Estimated by a model fitted to DFT

1. gallium phosphide, N(i) migration, q = -2: surrogate HSE06 hybrid DFT migration barrier 1.46 eV
2. ZnO (P63mc), vanadium migration by the interstitial mechanism, wurtzite, charge +5: ML-estimated r2SCAN meta-GGA migration barrier 1.58 eV
3. CdTe (F-43m), Cr migration by the interstitial mechanism, zinc-blende, charge +1: surrogate HSE06 hybrid DFT migration barrier 0.46 eV
4. La2O3 (P-3m1), Ta migration by the interstitial mechanism, hexagonal, charge 0: surrogate HSE06 hybrid DFT migration barrier 1.43 eV
5. orthorhombic disilicon dinitride oxide (Cmc21), W(i) migration, q = 0: ML-r2SCAN meta-GGA migration barrier 0.9 eV
6. wurtzite beryllium oxide (P63mc), P(i) migration, q = +1: ML-estimated r2SCAN meta-GGA migration barrier 1.56 eV
7. β-silicon nitride (P63/m), Zn(i) migration, q = 0: ML-HSE06 hybrid DFT migration barrier 0.16 eV
8. germanium, V(Ge)-mediated Mg(Ge) diffusion, q = -1: ML-r2SCAN meta-GGA migration barrier 1.33 eV
9. 3C-silicon carbide (F-43m), V(C)-mediated Sn(C) diffusion, q = 0: estimated HSE06 hybrid DFT migration barrier 6.21 eV
10. Si (Fd-3m), B migration by the vacancy mechanism, diamond-cubic, on Si's site, paired with a vacancy of Si, charge -2: ML-predicted r2SCAN meta-GGA migration barrier 2.17 eV
11. rhombohedral yttrium oxyfluoride (R-3m), V(Y)-mediated Hf(Y) diffusion, q = -2: ML-HSE06 hybrid DFT migration barrier 3.28 eV
12. bixbyite indium oxide (Ia-3), V(In)-mediated Mn(In) diffusion, q = +1: estimated HSE06 hybrid DFT migration barrier 2.78 eV